Mg₃Ni₂Ti [P4/mmm, No. 123] by ML-DFT (r2SCAN) → reflectance at 450 nm 55 %
WNiNb₃TaSr₁₄ [Pmmm, No. 47] by ML-DFT (r2SCAN) → formation energy E_f calculated with spin–orbit coupling (SOC) 0.2 eV per atom
Fr₂SeF₆ [P3̄m1, No. 164] by ML-r²SCAN shifted to the HSE06 gap → n⊥c (λ = 589 nm) 1.7
SnGa₃Ir₂Ca₂ [Cm, No. 8] by ML-DFT (r2SCAN) → (ρλ)_max (worst transport axis) 30 ×10⁻¹⁶ Ω m²